ML estimates for possibly hypothetical materials (not first-principles results).

Sr6IrO8 (strontium iridium oxide) [Fm-3m] by ML-r2SCAN → highest LO frequency of the IR-active modes 514 1/cm
RbKNaBP2 [C2/m] by ML-r²SCAN+rVV10 → mh* (DOS) 3.1 mₑ